Values estimated by a neural network for real and hypothetical materials

Crystal, Space group, Functional, Electron effective mass [m₀]
C32H36Al2Cl2CrF2S2, P-1, ML-r2SCAN+rVV10, 15.7
Ba2Ge3PbO10, P21, "ML-r2SCAN, without spin-orbit coupling, over all directions", 0.53